Mn3Co2O8 (C2/m, No. 12) / ML-r2SCAN+U / electron band mass: 1.78 m_0